Surrogate-model predictions

surrogate r2SCAN+rVV10 gives the A15 W(100)/orthorhombic Ti3B4(001) interface an ideal work of separation of 4.6 J m-2.
surrogate r2SCAN+rVV10 predicts that P4/mbm Ta3B2(110) on P6/mmm LaGa2(10-12) has an ideal work of separation of 3.12 J m-2.
surrogate r2SCAN+rVV10 predicts that P63/mmc Ho(0001) on P-3m1 Li2CeP2(0001) (remark: this method failed a lab check: work of separation) has an ideal work of separation of 1.71 J m-2.
surrogate r2SCAN+rVV10 gives the tetragonal SrHBr(001)/orthorhombic In4Se3(010) interface an ideal work of separation of 0.22 J m-2.